We used a machine-learned model to estimate what the named method would give for every value below; these are not calculations or measurements. Some random noise has been added.

System: Fe at an interstitial site at the plane of contact between Sc5Si3 and Si(111) (remark: an idealized interface); functional: ML-estimated r2SCAN; interface segregation energy (lowest-energy interface site minus semiconductor bulk site): -2.6 eV.
System: the vacancy-centred InAlV cluster in Ge (Fd-3m) (remark: all defects neutral); functional: ML-estimated HSE06; total cluster binding energy: 1.7 eV.
The complex binding energy (sum of the two neutral formation energies minus that of the neutral pair) that ML-estimated HSE06 assigns to the Si monovacancy paired with Cd substituting for Si at nearest-neighbour distance in SiGe (F-43m) is about 1.8 eV.
For Ga2O3 (C2/m) containing Te at a site normally held by O and one Zn atom in an interstitial position as nearest neighbours, ML-estimated HSE06 gives the binding energy (drop in energy from two distant neutral defects to one neutral pair) as -0.5 eV.
[ML-estimated HSE06] The neutral-state binding energy for the Mo_i defect directly beside the Ni_Hf substitutional defect in HfSiO4 (I41/amd) is 9.17 eV.
The ML-estimated r2SCAN result for the interface segregation energy of interstitial Ru at the buried interface of Zr5Ge3 (Mn5Si3 type)-covered Si(001) (remark: an idealized interface) is -2.4 eV.
The table lists the ML-estimated HSE06 neutral complex binding energy for a complex of substitutional Re on the Si site and the Cd-on-Si substitution at nearest-neighbour separation in SiGe (F-43m) as 0.88 eV.
In the ML-estimated r2SCAN description of C on the Si sublattice at the interface that Si(001) forms with amorphous Ga2O3 (remark: an idealized interface; a learned potential made the glass), the interfacial dopant segregation energy is -1.7 eV.
In the case of Zn substituting for Ge at the interface that Ge(001) forms with NiGe (remark: an idealized interface), the interfacial dopant segregation energy from ML-estimated r2SCAN is -1.07 eV.
With exchange and correlation described by ML-estimated r2SCAN, the solute segregation energy (energy with the dopant at its preferred interface site less that with it in the semiconductor) for the Cl_i defect placed at the Cr-on-Si(111) interface (remark: an idealized interface) is -3.08 eV.
[ML-estimated HSE06] The binding energy (energy released when two neutral defects form a neutral pair) for one Ru atom in place of a host Te atom in the first coordination shell of vanadium at a site normally held by Te in monolayer MoTe2 is about 1.0 eV.
In the ML-estimated HSE06 description of N at an interstitial site directly beside the Ni interstitial in LaAlO3, the pair stabilization energy (energy saved by combining two neutral defects into a neutral complex) is 4.5 eV.
With exchange and correlation described by ML-estimated r2SCAN, the segregation energy (minimum dopant energy over interface sites minus its energy within the semiconductor) for B occupying one Si site at the amorphous Dy0.9Si0.1O1.55/SiGe(001) interface (remark: an idealized interface; a learned potential made the glass) is -0.3 eV.
Q: What is the ML-estimated r2SCAN segregation energy (final minus initial energy as the dopant leaves the semiconductor interior for the best interface site) for Ga on the Si sublattice at an interface site in the LaCu2/Si(001) stack (remark: an idealized interface)? A: -1.0 eV.
For the pair stabilization energy (energy saved by combining two neutral defects into a neutral complex) for a single Nb interstitial and the Br-on-Ge substitution in adjacent positions in the SiGe, ordered as zinc blende (the real alloy is random) lattice, the ML-estimated HSE06 value is 2.17 eV.
